Neural-network predictions for possibly hypothetical materials:

ML-DD-RSH-CAM gives Li_Sr in Sr2PO3N (Pnma) (remark: further charges may be stable) a charge-state transition level (1−/0) referenced to the VBM of 1.82 eV.